TaPt3 on SiGe(001) / ML-r2SCAN with HSE06 band edges (remark: this method failed a lab check) / electron barrier 0.7 eV
Si(001) contacted by NiP3, with Ga segregated at the interface / ML-r2SCAN with HSE06 band edges (remark: this method failed a lab check) / electron barrier 0.3 eV
GaN(0001) contacted by Zn / ML-r2SCAN with HSE06 band edges (remark: this method failed a lab check) / electron barrier 1.0 eV
3C-SiC(001) contacted by YIr2 / ML-r2SCAN with HSE06 band edges (remark: this method failed a lab check) / electron barrier 0.6 eV
ZnTe(110) contacted by Rh3Se8 / ML-r2SCAN with HSE06 band edges (remark: this method failed a lab check) / electron barrier 1.4 eV
Si(001) contacted by Ta2C / ML-r2SCAN with HSE06 band edges (remark: this method failed a lab check) / electron barrier 0.3 eV
Si(111) contacted by ZrGa2, with Hf segregated at the interface / ML-r2SCAN with HSE06 band edges (remark: this method failed a lab check) / electron barrier 0.3 eV
ZnO(10-10) contacted by InBi / ML-r2SCAN with HSE06 band edges (remark: this method failed a lab check) / electron barrier 0.0 eV
AlGaN2(000-1) contacted by MgLa / ML-r2SCAN with HSE06 band edges (remark: this method failed a lab check) / electron barrier 1.7 eV
β-Ga2O3(001) contacted by Gd3Si5 / ML-r2SCAN with HSE06 band edges (remark: this method failed a lab check; 4f levels left out) / electron barrier -0.1 eV
MoIr3 on GaN(000-1) / ML-r2SCAN with HSE06 band edges (remark: this method failed a lab check) / electron barrier 1.3 eV
SiGe(110) contacted by Mo3P / ML-r2SCAN with HSE06 band edges (remark: this method failed a lab check) / electron barrier 0.7 eV
β-Ga2O3(100) contacted by W2B / ML-r2SCAN with HSE06 band edges (remark: this method failed a lab check) / electron barrier 0.3 eV
Si(001) contacted by PtSn2, with Te segregated at the interface / ML-r2SCAN with HSE06 band edges (remark: this method failed a lab check) / electron barrier 0.5 eV
InGaP2(110) contacted by TiNi / ML-r2SCAN with HSE06 band edges (remark: this method failed a lab check) / electron barrier 0.7 eV
β-Ga2O3(100) contacted by La3In / ML-r2SCAN with HSE06 band edges (remark: this method failed a lab check) / electron barrier 0.1 eV
diamond(001) contacted by V2B3 / ML-r2SCAN with HSE06 band edges (remark: this method failed a lab check) / electron barrier 4.2 eV
β-Ga2O3(-201) contacted by MgPd / ML-r2SCAN with HSE06 band edges (remark: this method failed a lab check) / electron barrier -0.1 eV
AlGaN2(0001) contacted by ReB2 / ML-r2SCAN with HSE06 band edges (remark: this method failed a lab check) / electron barrier 0.7 eV
Li on AlN(0001) / ML-r2SCAN with HSE06 band edges (remark: this method failed a lab check) / electron barrier 1.9 eV
c-BN(110) contacted by Mo2N / ML-r2SCAN with HSE06 band edges (remark: this method failed a lab check) / electron barrier 3.3 eV
HfGa2 on ZnO(000-1) / ML-r2SCAN with HSE06 band edges (remark: this method failed a lab check) / electron barrier 0.1 eV
NbRh3 on Si(111) / ML-r2SCAN with HSE06 band edges (remark: this method failed a lab check) / electron barrier 0.6 eV
InP(110) contacted by Ru2B3 / ML-r2SCAN with HSE06 band edges (remark: this method failed a lab check) / electron barrier 0.2 eV